Predictions of a model fitted to DFT for materials that may not exist (not simulated directly):

With ML-DFT (r2SCAN), we obtain for CuAuAl₂ (Pmm2, #25) a theoretical density of 8.7 g/cm3.
With ML-DFT (r2SCAN), we obtain for ReSi₂₀Cl₇O₈ (Cm, #8) a theoretical density of 2.5 g/cm3.
Calculations on SrGa₁₂O₁₉ (Cm, #8) with ML-DFT (r2SCAN) yield a theoretical density of 5.8 g/cm3.
With ML-r2SCAN+U+rVV10, we obtain for Th₂Mo₂O₇ (Fd3̄m, #227) a theoretical density of 8.6 g/cm3.
Calculations on Sc₅Os₄Ge₁₀ (P4/mbm, #127) with ML-DFT (r2SCAN) yield a theoretical density of 8.6 g/cm3.
Calculations on NaCu2AsS4 (Pmn21) with ML-DFT (r2SCAN) yield a theoretical density of 3.6 g/cm3.
Calculations on NaPbS₂ (Fd3̄m, #227) with ML-DFT (PBEsol) yield a theoretical density of 5.4 g/cm3.
With ML-DFT (r2SCAN), we obtain for FeRhAu₄ (C2/m, #12) a theoretical density of 16 g/cm3.
Calculations on Co₂Rh₅Pt₅ (C2/m, #12) with ML-DFT (r2SCAN) yield a theoretical density of 16 g/cm3.
Calculations on BaSc2Ni4Sn6Ru8 (P4/mmm) with ML-DFT (r2SCAN) yield a theoretical density of 9.1 g/cm3.
Calculations on Rb₂CaBr₄ (R3, #146) with ML-DFT (r2SCAN) yield a theoretical density of 3.2 g/cm3.
With ML-DFT (r2SCAN), we obtain for Ca₇Al₆V₅Ni₁₃ (P6₃/mmc, #194) a theoretical density of 4.8 g/cm3.